{"formula": "a-Si₀.₈₈Ba₀.₀₈Zr₀.₀₄O₀.₄₉N₀.₉₅", "xc": "ML-r²SCAN+rVV10", "remark": "a learned potential made the glass", "formation energy per atom [eV per atom]": -1.71}